Machine-learning estimates, not calculations

Formula	Method	Remark	Work of separation [J/m²]
BaZrO₃(100)/PbF₂(111) interface	ML-predicted r2SCAN+rVV10	-	1.1
TbMg(100)/AlNbO₄(20-1) interface	ML-predicted r2SCAN+rVV10	this method failed a lab check: work of separation	2.5
P6/mmm TaB2(10-12) on Pm-3m KMgF3(100)	ML-predicted r2SCAN+rVV10	this method failed a lab check: work of separation	1.1
P42/nmc Nb4O5(201) on P-6m2 InSe(0001)	ML-predicted r2SCAN+rVV10	this method failed a lab check: work of separation	0.7